Surrogate-model predictions

At the ML-estimated r²SCAN+rVV10 level, Hf₂Si(211) on Cr(111) shows a work of separation of 3.51 J/m².
At the ML-estimated r²SCAN+rVV10 level, P-3m1 Ag2F(01-11) on R-3m CuGaO2(01-12) (remark: this method failed a lab check: work of separation) shows a work of separation of 1.51 J/m².